Estimates for ideal, clean interfaces

| Crystal | Theory | Remark | Work of separation [J/m²] |
|---|---|---|---|
| monoclinic TaSb₂(001)/antiperovskite Na₃OCl(110) | ML-estimated r2SCAN+rVV10 | this method failed a lab check: work of separation | 0.96 |